Learned estimates of DFT results (not simulated directly):

compound & symmetry & functional & bulk modulus divided by modulus of rigidity \\
\hline
cubic AuBe & Pm$\bar{3}$m & ML-r²SCAN & 4.23 \\
cubic TiTaCoIn & F$\bar{4}$3m & ML-r²SCAN & 2.31 \\
monoclinic ZrAg$_2$Mo$_3$O$_8$ & P2/m & ML-r²SCAN & 3.39 \\
FrRu2P2 & #139 & ML-r²SCAN & 1.65 \\
Ca2Ag3Sn2 & C2/m & ML-r²SCAN & 2.19 \\
cubic Y$_2$Ce$_2$O$_7$ & Fd$\bar{3}$m & ML-r2SCAN+U & 2.14 \\
orthorhombic TiZrGe & Pnma & ML-r²SCAN & 1.72 \\
monoclinic Ca$_2$BN$_2$I & C2/c & ML-r²SCAN & 2.23 \\
rhombohedral Cr$_2$IrRh$_5$O$_{12}$ & R3 & ML-r²SCAN & 2.32 \\
monoclinic NaLi$_2$Ga$_3$Si$_3$O$_{12}$ & Cc & ML-r2SCAN+U & 1.84 \\
monoclinic BiNi$_2$BAs$_2$O$_{10}$ & P2$_1$/m & ML-r2SCAN+U & 2.00 \\
triclinic Sr$_2$Pt$_7$Ti$_{18}$ & P$\bar{1}$ & ML-r²SCAN & 2.22 \\
triclinic C$_{21}$H$_{44}$LiO$_3$B$_2$ & P1 & ML-r2SCAN+rVV10 & 2.04 \\
orthorhombic Cu$_2$CaF$_6$ & Pnnm & ML-r²SCAN & 2.29 \\
monoclinic Mg$_2$MoO$_4$(SeO$_3$) & P2$_1$ & ML-r²SCAN & 1.85 \\
tetragonal Ba$_2$Ag$_4$InSi$_3$ & P$\bar{4}$m2 & ML-r²SCAN & 2.11 \\